At the ML-r²SCAN level, orthorhombic RbLi₂BO₃ (No. 59) (at 300 K) shows a C$_V$ of 2.35 MJ/(m³ K). At the ML-r²SCAN level, SrPt2O5 (Pbam) (at 300 K) shows a C$_V$ of 2.45 MJ/(m³ K). According to ML-r²SCAN, MgBON (Pca21) (at 300 K) has a C$_V$ of 2.68 MJ/(m³ K). According to ML-r²SCAN, monoclinic AuYW$_2$O$_8$ (P2/c) (at a temperature of 300 K) has a C$_V$ of 2.34 MJ/(m³ K). According to ML-r²SCAN, Na$_4$Al$_3$Ge$_3$O$_{12}$Cl sodalite (at a temperature of 300 K) has a C$_V$ of 1.86 MJ/(m³ K). According to ML-r2SCAN+rVV10, orthorhombic ScSbS$_3$ (Pnma) (at a temperature of 300 K) has a C$_V$ of 1.66 MJ/(m³ K). According to ML-r2SCAN+rVV10, rhombohedral Sb$_2$MnTe$_4$ (R$\bar{3}$m) (at a temperature of 300 K) has a C$_V$ of 1.33 MJ/(m³ K). According to ML-r²SCAN, HoP5 (P21/m) (at 300 K) has a C$_V$ of 1.75 MJ/(m³ K). At the ML-r2SCAN+U level, triclinic SrMn$_2$(NbO$_4$)$_3$ (P$\bar{1}$) (at a temperature of 300 K) shows a C$_V$ of 2.42 MJ/(m³ K). At the ML-r2SCAN+rVV10 level, trigonal CaSrAg$_2$P$_2$ (P$\bar{3}$m1) (at a temperature of 300 K) shows a C$_V$ of 1.78 MJ/(m³ K). According to ML-r²SCAN, Ba2CN2 (Cmce) (at 300 K) has a C$_V$ of 1.58 MJ/(m³ K). At the ML-r²SCAN level, orthorhombic Y$_2$ScPO$_7$ (Imma) (at a temperature of 300 K) shows a C$_V$ of 2.57 MJ/(m³ K). At the ML-r2SCAN+U level, tetragonal Ra$_2$YFe$_3$O$_8$ (P4/mmm) (at a temperature of 300 K) shows a C$_V$ of 2.56 MJ/(m³ K). At the ML-r2SCAN+rVV10 level, orthorhombic BaZnBr$_4$ (Pbcn) (at a temperature of 300 K) shows a C$_V$ of 1.24 MJ/(m³ K). According to ML-r²SCAN, tetragonal GdBi$_2$O$_4$Cl (P4/mmm) (at a temperature of 300 K) has a C$_V$ of 2.08 MJ/(m³ K). At the ML-r²SCAN level, cubic Ni$_3$CdTi$_4$O$_{12}$ (Im$\bar{3}$) (at a temperature of 300 K) shows a C$_V$ of 3.21 MJ/(m³ K). At the ML-r2SCAN+U level, LaPrGaFeO6 (P-1) (at 300 K) shows a C$_V$ of 2.77 MJ/(m³ K). According to ML-r2SCAN+U, triclinic LiV(PO$_4$)F (lithium vanadium fluorophosphate) (P$\bar{1}$) (at a temperature of 300 K) has a C$_V$ of 2.65 MJ/(m³ K). According to ML-r²SCAN, orthorhombic LiVS$_2$(TeS$_3$) (P2$_1$2$_1$2$_1$) (at a temperature of 300 K) has a C$_V$ of 1.64 MJ/(m³ K). According to ML-r2SCAN+rVV10, orthorhombic Ba$_2$YInS$_5$ (Cmc2$_1$) (at a temperature of 300 K) has a C$_V$ of 1.45 MJ/(m³ K). At the ML-r2SCAN+U level, ZrTi2Zn3F18 (P63/m) (at 300 K) shows a C$_V$ of 2.65 MJ/(m³ K). At the ML-r²SCAN level, triclinic Sr$_2$CuF$_6$ (P1) (at a temperature of 300 K) shows a C$_V$ of 2.57 MJ/(m³ K). According to ML-r²SCAN, monoclinic FrSnPS$_4$ (P2$_1$/c) (at a temperature of 300 K) has a C$_V$ of 1.26 MJ/(m³ K). According to ML-r²SCAN, cubic Ba$_2$PdHfO$_6$ (Fm$\bar{3}$m) (at a temperature of 300 K) has a C$_V$ of 2.47 MJ/(m³ K).